## Sr₃Nb₃Al₂ in Pmmm
ML-r²SCAN results
shear modulus μ: 23.5 GPa

## MoS₂ monolayer with an amorphous Al₀.₈P₀.₂O₁.₇ overlayer
ML-r2SCAN with hybrid band edges results
remark: a learned potential made the glass; this method failed a lab check
conduction band discontinuity (Al₀.₈P₀.₂O₁.₇ relative to MoS₂): 2.48 eV

## MgZn₄Te₄S in Imm2, neutral vacant sulfur site (VS), S-rich
ML-r2SCAN+rVV10 results
E_f: 4.05 eV

## K2SnBr4·H2O in Pnma
ML-r²SCAN results
remark: without LO-TO splitting
highest Γ-point phonon frequency: 3626 cm^-1